ML-r²SCAN predicts that the (210) surface plane of Y$_3$AsS$_3$ [P2$_1$/m] has a r²SCAN adsorption energy of F of -0.94 eV.
ML-r²SCAN predicts that the (001) surface of AlCr2In6Ge5 [P-42m] has a r²SCAN adsorption energy of H of 0.06 eV.
an ML model of the study of adsorption in HSE06 (starting from r2SCAN's structures) predicts that the (121) surface of Ba4Zn3Si [Pmm2] has a H adsorption energy (HSE06) of -0.62 eV.
ML-RPBE predicts that the (010) surface of Li1 Mn3 O8 Y1 [Cm] has an E$_{ad}$ of H using RPBE of -1.46 eV.
ML-RPBE predicts that the (0001) surface plane of BaCu [P6$_3$/mmc] has an adsorption energy of CO calculated with the RPBE functional of -0.52 eV.
an ML model of the study of adsorption in HSE06+D4 (starting from r2SCAN's structures) predicts that the (0001) surface of TiNbCP [P-3m1] has a ΔE_O* (HSE06+D4) of -1.91 eV.
ML-RPBE predicts that the (0001) surface plane of In$_3$Sn$_2$ [P-3m1] has an E$_{ad}$ of H using RPBE of 0.57 eV.
ML-RPBE gives the (010) surface plane of Ti$_2$Be$_2$Ga [Cmmm] an E$_{ad}$ of H using RPBE of -0.73 eV.